Estimates, from a fitted model

# ML-estimated enthalpy of formation [eV/atom]; ML-estimated polycrystalline bulk modulus [GPa]
Ba(HSe)₂: -1.0 19.0
MnBBr5: -0.9 12.9
Ge₅Ag₂O₁₁: -1.6 108
Zn₂Sb: -0.04 52
MgP2: -0.53 51
TiTe1.35S0.15 (Fm-3m): -0.9 55
Cs₂GeBr₆: -1.4 11.7
RuGe₂: -0.27 169